Rough figures, taken from calculations and perturbed at random

## α-Al2O3 (R-3c), La on Al's site next to a vacancy of O
approximate DFT-HSE06 results
pairing energy ((La(Al)-V(O))⁻ from La(Al)⁰ + V(O)⁻, > 0 is attractive): 2.4 eV